Estimated by a model fitted to DFT

formula & space group & system & method & remark & +1/0 ionization level above the VBM [eV] \\
\hline
monoclinic HfO2 & P21/c & interstitial Hf and an interstitial N atom on neighbouring sites & ML-HSE06 & shallow levels aren't counted & 3.99 \\